# Predictions of a model fitted to DFT for known or invented materials (not simulated directly)

- Cs4Li8Sn3Te12 in C2, monoclinic: ML-HSEsol ΔEf -0.91 eV atom⁻¹
- Sr2GaTaO6(3 1 1) slab in Fm-3m, cubic, from the bulk band edges: ML-r2SCAN ionization energy 5.88 eV